formula	space group	case	theory	remark	result
monoclinic Ag3Al8NaK4Te16	C2	-	ML-r2SCAN+rVV10, quasi-harmonic to first order	-	r²SCAN orientation-averaged coefficient of linear thermal expansion at 300 K 14.6 ppm/K
largely disordered BaMo on top of a-ZrO2, with 2 interfacial O atoms per nm²	-	-	ML-r2SCAN meta-GGA	a learned potential made the glass; this method failed a lab check	effective workfunction Φ_eff 3.39 eV
monoclinic HgCl4Se2Ag4Br2	C2/m	-	ML-HSE06 hybrid DFT	-	high-frequency dielectric constant 5.31
orthorhombic In5Au2Ca	Immm	(2 1 1) surface	ML-RPBE	-	ΔE_ads(NH2) at the RPBE level -0.10 eV
monoclinic RbHP2O6	C2/c	-	ML-r2SCAN meta-GGA	-	ε(0) 5.16
triclinic ThLaC	P-1	-	ML-r2SCAN+rVV10	-	K0 42.2 GPa
cubic ordered NiAl0.75Ga0.25	Im-3m	neutral vacancy on the nickel sublattice (V_Ni), Ni-rich	ML-r2SCAN meta-GGA	-	defect formation enthalpy ΔHf 0.82 eV
Zn2Ga2Te2S3	P-3m1	-	ML-r2SCAN+rVV10	-	CBM effective mass 0.263 m0
Zn–SiGe(100) interface	-	-	ML-r2SCAN meta-GGA	-	interface energy 0.78 J m⁻²
orthorhombic InScMnS4	Imma	-	ML-r2SCAN, quasi-harmonic to first order	-	r²SCAN orientation-averaged coefficient of linear thermal expansion at 300 K 8.1 ppm/K
orthorhombic ordered Mg0.4Zn0.6Zr2As	Cmcm	-	ML-r2SCAN meta-GGA	-	K0 113 GPa
NaLiTeCl6	P312	-	ML-r2SCAN+rVV10	-	predicted VBM–CBM gap 3.12 eV
BaNi3Se4	C2/m	Ba on Se's site, in the growth that favours it most	ML-r2SCAN with HSE06 band edges	further charges may be stable	ΔHf (EF = E_VBM + Eg/2) 3.60 eV
non-crystalline germanium-arsenic-antimony (8 at.% Ge, 7 at.% As and 85 at.% Sb)	-	-	an ML model of a learned potential	-	specific mass 5.70 g/cm3
monoclinic In2Ba3As4	C2/c	arsenic interstitial (As_i)	ML-r2SCAN+rVV10 with HSE06 band edges	further charges may be stable	E(0/-) - E_VBM 0.50 eV
hexagonal Cr	P63/mmc	-	ML-r2SCAN meta-GGA	without LO-TO splitting	highest optical phonon frequency at Γ 294 cm⁻¹
Ti(0001) bonded to NiSi(210) (MnP structure)	-	-	ML-r2SCAN+rVV10	this method failed a lab check	reversible work per unit area to separate the interface into two free surfaces 4.31 J m⁻²
hexagonal Zr	P6/mmm	Mn in dilute solid solution	ML-r2SCAN meta-GGA	-	enthalpy of solution from the pure element 0.37 eV
hexagonal SnS2	P63mc	arsenic-on-sulfur substitution (As_S), in the growth that favours it most	ML-r2SCAN+rVV10 with HSE06 band edges	further charges may be stable	ΔHf (EF = E_VBM + Eg/2) 1.36 eV
tetragonal RuFe4Ti5	P4/mmm	-	ML-r2SCAN meta-GGA	-	heat of formation -0.34 eV atom⁻¹
non-crystalline germanium-antimony-selenium-sulfur (4 at.% Ge, 13 at.% Sb, 56 at.% Se and 27 at.% S)	-	-	ML-HSE06 hybrid DFT	a learned potential made the glass	predicted Eg (without band tails) 1.98 eV
monoclinic ScY2Rb3S6	C2/m	(1 0 0) surface	ML-r2SCAN+rVV10	-	surface energy per unit area 0.53 J m⁻²
Zn0.375Cd0.625S/Si0.5625Ge0.4375 on Ge(110)	-	-	ML-HSE06+SOC	this method failed a lab check	conduction band discontinuity ΔEc (positive if higher in Si0.5625Ge0.4375) 0.23 eV
non-crystalline B:H (22 at.% H, 2.478 g/cc)	-	-	ML-r2SCAN+rVV10	a learned potential made the glass	formation energy per atom 0.22 eV atom⁻¹
Ta3Ir12Ge2	Cm	-	ML-r2SCAN meta-GGA	-	predicted VBM–CBM gap 0.00 eV
tetragonal YCaB4C12	P4mm	-	ML-r2SCAN+rVV10	-	elastic shear modulus 91 GPa
trigonal Zr2HfBa3O9	P-3m1	(10-10) surface, from the bulk band edges	ML-r2SCAN meta-GGA	-	ionization potential 5.92 eV
ScPt–Ga2AsSb(001) interface	-	-	ML-r2SCAN with HSE06 band edges	this method failed a lab check	n-SBH -0.08 eV
In0.3125Ga0.6875P/In0.375Ga0.625P on GaAs(001)	-	-	ML-HSE06+SOC	this method failed a lab check	valence band discontinuity ΔEv (positive if higher in In0.3125Ga0.6875P) 0.03 eV
orthorhombic MoTaB	Fmmm	(1 1 0) surface	ML-r2SCAN meta-GGA	-	surface energy per unit area 3.43 J m⁻²
half-Heusler PtDySb	-	hydrogen interstitial (H_i), in the growth that favours it most	ML-r2SCAN with HSE06 band edges	further charges may be stable	ΔHf (EF = E_VBM + Eg/2) 1.63 eV
non-crystalline Si-Al-Ba-O (cation ratio Si:Al:Ba = 63:22:15)	-	-	ML-r2SCAN meta-GGA	a learned potential made the glass	zero-frequency dielectric constant 6.32